# Neural-network predictions for real and hypothetical materials (not calculations)

Mn2PtAl (P1) was studied in ML-DFT-r2SCAN, where its shear modulus equals 59 GPa.
Zr2Ga5As2Pd10 (P4/mmm) was studied in ML-DFT-r2SCAN, where its ρ(300 K) equals 44.1 micro-ohm cm.
Within ML-r2SCAN+rVV10 with HSE06 band edges, Al(001) on top of Y2Si2O7(111) (thortveitite structure) is found to have a φ_Bn of 1.86 eV.
Within ML-HSE06 + SOC, the interface of InxGa1−xAs (x = 0.4375) with ZnSe, strained to GaP (001) (remark: this method failed a lab check) is found to have a conduction band offset (second layer relative to the first layer) of 0.41 eV.